Surrogate-model predictions

crystal & functional & remark & work of separation [J/m²] \\
\hline
BaNb4O6(001)/LiZnP(110) & estimated r2SCAN+rVV10 & this method failed a lab check: work of separation & 0.91 \\
Ir(100)/TaGe2(10-10) & estimated r2SCAN+rVV10 & - & 4.74 \\
Pm-3m MgAg(110) on Ibam Ti6Ge5(011) & estimated r2SCAN+rVV10 & - & 1.91 \\
TaAs2(10-1)/VB(010) & estimated r2SCAN+rVV10 & - & 3.14 \\
MgTe2O5(001)/CuGaS2(110) & estimated r2SCAN+rVV10 & - & 0.57 \\
fcc Co(111)/PaAs(100) & estimated r2SCAN+rVV10 & - & 3.61 \\
F-43m ZnS(110) on P-3m1 MgCl2(0001) & estimated r2SCAN+rVV10 & - & 0.16 \\
Nb3Te(111)/Rh(111) & estimated r2SCAN+rVV10 & - & 4.82 \\
HoTe(100)/Mo(100) & estimated r2SCAN+rVV10 & - & 2.71 \\
ScPt3(111)/GaSe(0001) (P6_3/mmc) & estimated r2SCAN+rVV10 & this method failed a lab check: work of separation & 0.94 \\
Fm-3m ScB12(111) on P-3m1 CaMg2N2(0001) & estimated r2SCAN+rVV10 & this method failed a lab check: work of separation & 2.29 \\
BaSrTi2O6(110) [perovskite (100)]/BaMg2Sb2(0001) & estimated r2SCAN+rVV10 & - & 1.38 \\
TiSi2(111) (C49 structure)–Li(110) interface & estimated r2SCAN+rVV10 & this method has passed no lab check, and failed one on pairs that react & 1.94 \\
Sn(100)/Ge(100) & estimated r2SCAN+rVV10 & this method failed a lab check: work of separation & 1.24 \\
BiInO3(100)/LaOBr(001) & estimated r2SCAN+rVV10 & - & 0.37 \\
SrHg(100)/SiTe2(0001) & estimated r2SCAN+rVV10 & - & 1.82 \\
TaS2(0001)/V3B2(201) & estimated r2SCAN+rVV10 & - & 2.19 \\
MnIr(112)/ZrTe2(0001) & estimated r2SCAN+rVV10 & - & 1.38 \\
PtSn2(110)/Cu(100) & estimated r2SCAN+rVV10 & - & 2.32 \\
Fm-3m Au(111) on Fm-3m Cu(100) & estimated r2SCAN+rVV10 & - & 3.04 \\
YAg(110)/Ni3P(110) & estimated r2SCAN+rVV10 & - & 2.88 \\
CoAl(110)/AlAsO4(10-12) & estimated r2SCAN+rVV10 & this method failed a lab check: work of separation & 2.27 \\
Mg(0001)/B6As(0001) & estimated r2SCAN+rVV10 & this method failed a lab check: work of separation & 2.69 \\
VP(10-10)/SrSn2As2(0001) & estimated r2SCAN+rVV10 & - & 0.67 \\